| Compound | Method | Interface energy [J m-2] |
|---|---|---|
| CoSn2 on AlGaAs2(001) | ML-r2SCAN meta-GGA | 0.73 |
| gallium nitride (0001)–PdCu$_{3}$ interface | ML-r2SCAN meta-GGA | 1.45 |
| AlGaSb$_{2}$(110)–titanium diantimonide interface | ML-r2SCAN meta-GGA | 0.92 |
| InAlP$_{2}$(001)–molybdenum interface | ML-r2SCAN meta-GGA | 0.84 |